These calculated values have been blurred a little, so none is exact.

In approximate DFT-HSE06, the E_b (> 0 is attractive) for neutral defects associated with O on As's site next to interstitial H in zinc-blende AlAs (F-43m) is about 3.35 eV.
Evaluating the E_b (> 0 is attractive) for neutral defects for F on S's site next to Ti on Mo's site in 2H-MoS2 (P63/mmc) with approximate DFT-HSE06 gives 1.8 eV.
With approximate DFT-HSE06, the E_b (> 0 is attractive) for neutral defects for Nb on Mo's site next to P on S's site in 2H-MoS2 (P63/mmc) is about -0.08 eV.
The approximate DFT-HSE06 functional places the E_b (> 0 is attractive) for neutral defects for the C_Si–C_Si complex in silicon at -1.5 eV.
Going by approximate DFT-HSE06, the E_b (> 0 is attractive) for neutral defects for the N_O–Ge_Si complex in α-quartz silicon dioxide (P3_221, No. 154) should be 0.0 eV.
The table lists the approximate DFT-HSE06 E_b (> 0 is attractive) for neutral defects for the H_i–F_O complex in θ-aluminum oxide as 4.28 eV.
The approximate DFT-HSE06 E_b (> 0 is attractive) for neutral defects for the V_Se–N_Se complex in 2H-tungsten diselenide is 0.5 eV.
The entry for S on Ge's site next to interstitial F in diamond-cubic Ge (Fd-3m) records the approximate DFT-HSE06 E_b (> 0 is attractive) for neutral defects as about 1.21 eV.
Approximate DFT-HSE06 puts the E_b (> 0 is attractive) for neutral defects for the V_As–O_As complex in aluminum arsenide (remark: the host may rearrange around O_As–v_As(0); O_As–v_As can rearrange into a lower defect) at about 1.70 eV.
According to approximate DFT-HSE06, the E_b (> 0 is attractive) for neutral defects for the V_O–Li_Mg complex in magnesia equals about 3.81 eV.
The predicted E_b (> 0 is attractive) for neutral defects for the Nb_Ti–La_Sr complex in antiferrodistortive STO (remark: sensitive to the host's soft mode; the perfect host can distort, which the reference lacks), using approximate DFT-HSE06, is -0.2 eV.
For B on Be's site next to Li on Be's site in wurtzite BeO (P63mc), we find the approximate DFT-HSE06 E_b (> 0 is attractive) for neutral defects to be 8.25 eV.
The approximate DFT-HSE06 result for the E_b (> 0 is attractive) for neutral defects of the Mg_In–Al_In complex in cubic indium(III) oxide is 0.08 eV.
Approximate DFT-HSE06 E_b (> 0 is attractive) for neutral defects for the Mg_Zr–La_Zr complex in baddeleyite (zirconium dioxide) (remark: the host may rearrange around La_Zr–Mg_Zr(0)): 1.33 eV.
The approximate DFT-HSE06 E_b (> 0 is attractive) for neutral defects for Sc on Hf's site next to Sc on Hf's site in HfO2 (Pca21) is about 1.18 eV.
The E_b (> 0 is attractive) for neutral defects for Al on Si's site next to O on C's site in 4H-SiC (P63mc), according to approximate DFT-HSE06, is about 3.13 eV.
